Compound	Symmetry	Case	Method	Remark	Result
triclinic C7H8MnN4O3	P-1	V_O defect	ML-HSE	further charges may be stable	(0/+1) charge transition level above the VBM 0.38 eV
hexagonal V (vanadium)	P6/mmm	Ca in dilute solid solution	ML-r²SCAN	-	impurity solution energy relative to its pure element 3.26 eV